At the ML-r2SCAN with HSE06 band edges level, Ag on the Co site in Ag₂CoAlO₄ (silver cobalt aluminum oxide) (#164) (remark: further charges may be stable) shows a (0/-) CTL above the VBM of 1.69 eV. According to ML-r²SCAN, the V-Ru-Pd compound V₈Ru₃Pd (#123) has a formation energy from the elements of -0.27 eV per atom. At the ML-r²SCAN level, At1 B1 Cs2 O2 (#46) shows a κL (avg., isotopically pure, 300 K, r2SCAN-BTE) of 0.52 W/(m K). At the ML-r2SCAN+rVV10 level, amorphous Si₂₃.₃B₈.₂Pb₂.₁In₂.₁O₆₄.₂ (remark: a learned potential made the glass) shows an elastic modulus (E) of 49.0 GPa. At the ML-r2SCAN+rVV10 level, Rb5Gd2Sc3O10 (Cmcm) shows a hole effective mass of 3.8 m_0. According to ML-r²SCAN, K4U2Ga5Ag6Ge5 (Pmn21) has a shear modulus G of 25.4 GPa. According to ML-r2SCANh, Zn4Sn3MoP16O48 (P1) has an estimated band gap of 3.07 eV. At the ML-r2SCAN+rVV10 level, Li2Tl2Te2I3Br9 (P-31c) (remark: without LO-TO splitting) shows a highest phonon wavenumber at q = 0 (without LO–TO splitting) of 276 cm⁻¹.